Ba2InVO6 [Fm-3m], (111) surface
functional: ML-r2SCAN
surface energy per unit area: 1.17 J m-2

Bf-TiB (010)
functional: ML-r2SCAN
electron work function: 3.37 eV

Nb₃Re gate electrode on amorphous ZrO₂
functional: ML-r2SCAN
remark: a learned potential made the glass; this method failed a lab check
Φm,eff: 3.92 eV

CaZn₄Co₆O₁₆ [Cm, #8]
functional: ML-r2SCAN+U
electron band mass: 6.7 m₀